Estimated by a model fitted to DFT

We ran ML-estimated HSE06 on Te replacing O adjacent to Zr replacing Hf (Te_O–Zr_Hf) in o-hafnium oxide in No. 29 and found that its Eb for Te_O⁰ + Zr_Hf⁰ ⇌ (Te_O-Zr_Hf)⁰ (isolated defects minus complex) is 0.12 eV.